* Ti3In2MoN3 (C2/m), (20-1) surface: ML-DFT-PBEsol work function 3.90 eV
* Mg2ScGe3Au6 (P-3m1), (01-11) surface: ML-DFT-r2SCAN work function 4.34 eV